Values estimated by a neural network for materials that may not exist (not first-principles results):

With ML-r²SCAN, we obtain for a neutral B vacancy (V_B) in Ca2C2B (Immm) (B-rich conditions) a unrelaxed formation energy of 3.65 eV.
Calculations on Ti3H (P-3m1) with ML-r²SCAN yield a states at Fermi level of 0.70 per eV per atom.
Calculations on Nb2RhCa6 (C2/m) with ML-r2SCAN+rVV10 yield a wavelength (dip in reflectance) of 466 nm.
With ML-HSE06 with spin–orbit coupling, we obtain for Mg0.25Zn0.75O/Mg0.125Cd0.1875Zn0.6875O on ZnO(0001) an estimated second layer's gap of 2.24 eV.